Estimated by a model fitted to DFT

| formula | method | remark | result |
|---|---|---|---|
| Fe(110)/Zr-terminated orthorhombic perovskite-type CaZrO3(010) stack | estimated r2SCAN+rVV10 | this method failed a lab check: a work of adhesion's change between two substrates | interface separation energy 1.74 J/m^2 |
| film of CsAgO(110) [I4/m] on SrMg2N2(10-11) [P-3m1] | estimated r2SCAN+rVV10 | - | work of separation per unit area 0.51 J/m^2 |
| film of LaPd3(111) [Pm-3m] on Co2FeAl(111) [Fm-3m] | estimated r2SCAN+rVV10 | - | work of separation per unit area 3.03 J/m^2 |
| film of WSi2(001) [I4/mmm] on Bi2Ru2O7(100) [Fd-3m] | estimated r2SCAN+rVV10 | - | work of separation per unit area 2.56 J/m^2 |
| film of WC(10-10) [P-6m2] on C(0001) [P63/mmc] | estimated r2SCAN+rVV10 | - | work of separation per unit area 0.67 J/m^2 |
| film of Bi2Te3(0001) [R-3m] on Cs2HgO2(101) [I4/mmm] | estimated r2SCAN+rVV10 | - | work of separation per unit area 0.2 J/m^2 |
| film of TiN(100) [Fm-3m] on CuAl(11-2) [C2/m] | estimated r2SCAN+rVV10 | - | work of separation per unit area 1.43 J/m^2 |
| film of CuAlS2(110) [I-42d] on LaSeF(0001) [P63/mmc] | estimated r2SCAN+rVV10 | - | work of separation per unit area 1.05 J/m^2 |
| film of ScSe(100) [Fm-3m] on TaO2(100) [P42/mnm] | estimated r2SCAN+rVV10 | - | work of separation per unit area 1.39 J/m^2 |
| film of ZnSnSb2(101) [I-42d] on HfO2(101) [P42/nmc] | estimated r2SCAN+rVV10 | - | work of separation per unit area 0.59 J/m^2 |
| Na(110)/CoO-terminated delafossite-type PtCoO2(01−11) stack | estimated r2SCAN+rVV10 | this method has passed no lab check, and failed one on pairs that react | interface separation energy 1.51 J/m^2 |
| film of MgAu(100) [Pm-3m] on Ba2ZrS4(001) [I4/mmm] | estimated r2SCAN+rVV10 | this method failed a lab check: work of separation | work of separation per unit area 1.02 J/m^2 |